Estimated by a model fitted to DFT

[ML-estimated hybrid DFT (HSE06)] ZnO (zinc oxide), Ag-Cu pair (AgZn–CuZn): E_bind for Fermi energy at the conduction band edge (positive if bound) = 0.19 eV
[estimated hybrid DFT (HSE06)] ferroelectric orthorhombic hafnium oxide, Sc-Sn pair (ScHf–SnHf): E_bind for Sc_Hf[−1] + Sn_Hf[−2] → (Sc_Hf–Sn_Hf)[−3] (positive if bound) = -0.15 eV
[estimated hybrid DFT (HSE06)] α-quartz SiO2 (P3221), interstitial K next to interstitial K: E_bind for Fermi energy at the valence band edge (positive if bound) = -0.95 eV
[ML-hybrid DFT (HSE06)] rhombohedral lanthanum aluminate, In-N pair (InAl–NO): E_bind for In_Al[0] + N_O[−1] → (In_Al–N_O)[−1] (positive if bound) = 0.06 eV
[ML-hybrid DFT (HSE06)] 4H-silicon carbide (P63mc, #186), Al-F pair (AlSi–FC): E_bind for neutral pair from neutral constituents (positive if bound) = 4.09 eV
[ML-estimated hybrid DFT (HSE06)] molybdenite (molybdenum disulfide) (P63/mmc, #194), Mg-Ta pair (MgMo–TaMo): E_bind for neutral pair from neutral constituents (positive if bound) = 0.4 eV
[ML-predicted hybrid DFT (HSE06)] Ge (germanium), P-N pair (P_Ge–N_i): E_bind for P_Ge[+1] + N_i[0] → (P_Ge–N_i)[+1] (positive if bound) = 0.42 eV
[ML-predicted hybrid DFT (HSE06)] beta-gallium oxide, S-Y pair (SO–YGa): E_bind for S_O[0] + Y_Ga[0] → (S_O–Y_Ga)[0] (positive if bound) = -0.36 eV
[estimated hybrid DFT (HSE06)] A-lanthanum oxide, C-F pair (CO–FO): E_bind for C_O[−2] + F_O[+1] → (C_O–F_O)[−1] (positive if bound) = 0.46 eV
[ML-estimated hybrid DFT (HSE06)] InGaZnO4 (IGZO) (P2/m, #10), Re-Sc pair (ReZn–ScIn), long-range-ordered alloy: E_bind for Re_Zn[+1] + Sc_In[0] → (Re_Zn–Sc_In)[+1] (positive if bound) = 0.1 eV
[ML-predicted hybrid DFT (HSE06)] wurtzite GaN (P63mc), interstitial Cl next to interstitial N: E_bind for neutral pair from neutral constituents (positive if bound) = 1.7 eV
[estimated hybrid DFT (HSE06)] Si (silicon), N-Cu pair (N_Si–Cu_i): E_bind for N_Si[−1] + Cu_i[+1] → (N_Si–Cu_i)[0] (positive if bound) = 1.51 eV
[estimated hybrid DFT (HSE06)] GaP (gallium phosphide), Ge-In pair (GeGa–InGa): E_bind for Fermi energy at the valence band edge (positive if bound) = 0.02 eV
[surrogate hybrid DFT (HSE06)] zinc-blende InP (F-43m), B on In's site next to interstitial Cu: E_bind for B_In[0] + Cu_i[+1] → (B_In–Cu_i)[+1] (positive if bound) = 0.19 eV
[ML-hybrid DFT (HSE06)] ZnSe (zinc selenide), Ba-Ta pair (BaZn–TaZn): E_bind for Ba_Zn[0] + Ta_Zn[−1] → (Ba_Zn–Ta_Zn)[−1] (positive if bound) = 0.06 eV
[ML-predicted hybrid DFT (HSE06)] θ-alumina (C2/m, #12), F-N pair (F_O–N_i): E_bind for Fermi energy at the valence band edge (positive if bound) = -1.2 eV